Estimates, from a fitted model

Columns: ML-estimated band gap energy [eV]; ML-estimated polycrystalline bulk modulus [GPa]
BaCd4GeSe7 = 2.0 38.0
Cd0.94Mo0.06GeP2 = 1.6 79
Cd4As2Cl3 = 1.9 37.6
TiGe1.9Ca0.1O4 (P42/mbc) = 1.9 69
C4Cu3N3O5 = 3.2 17.4
SbO0.89Br0.05N0.95 = 2.5 32.2
Si0.85Sn0.15O2 = 6.3 60
Na2CaAg2P2 = 1.2 47.9